Estimates from a network trained on simulations for real and hypothetical materials:

ML-r2SCAN run on Y(CN2)F (space group P21/m), at 300 K finished: median MFP of heat-carrying phonons = 23 nm
ML-HSE06 run on triclinic calcium niobium indium oxide Ca2NbInO6 (space group #2) finished: predicted Eg (direct) = 5.2 eV
ML-r2SCAN+rVV10 with HSE06 band edges run on Cmcm BaPdS2(110) on P63/mmc AgCoO2(10-10) finished: ΔEc (BaPdS2 relative to AgCoO2) = -0.4 eV
ML-r2SCAN run on Y4CuGe8Rh6Au (space group P3m1) finished: absorptive part of the interband relative permittivity at 0.5 eV = 76